1. Mg$_2$AuMn$_{16}$ (R3m): ML-r²SCAN reflectivity at the dip wavelength 47.4 %
2. Ru$_6$PdPt$_6$Au$_8$ (C2/m): ML-r²SCAN second-order elastic constant C$_{33}$ 283 GPa